Estimates for ideal, clean interfaces

NdHg (100)/HfTe$_{2}$ (0001) stack by ML-estimated r²SCAN+rVV10 → interface separation energy 1.4 J m-2
PtGe (001)/Co$_{2}$FeAl (110) stack by ML-estimated r²SCAN+rVV10 → interface separation energy 2.9 J m-2
Ru$_{2}$Si (010)/SrO (100) stack by ML-estimated r²SCAN+rVV10 (remark: this method failed a lab check: work of separation) → interface separation energy 0.9 J m-2
PdSe$_{2}$ (001)/Mg$_{3}$NF$_{3}$ (100) stack by ML-estimated r²SCAN+rVV10 → interface separation energy 0.6 J m-2
LaSn$_{3}$ (111)/Rh$_{2}$P (111) stack by ML-estimated r²SCAN+rVV10 → interface separation energy 2.4 J m-2
Ti (10$\bar{1}$1)/Ti$_{5}$Se$_{4}$ (110) stack by ML-estimated r²SCAN+rVV10 → interface separation energy 2.7 J m-2
Pmmn Ag3Sn(021) on R-3c Fe2O3(10-11) by ML-estimated r²SCAN+rVV10 (remark: this method failed a lab check: work of separation) → interface separation energy 1.3 J m-2
V$_{5}$Si$_{3}$ (101)/V$_{2}$C (010) stack by ML-estimated r²SCAN+rVV10 → interface separation energy 5.4 J m-2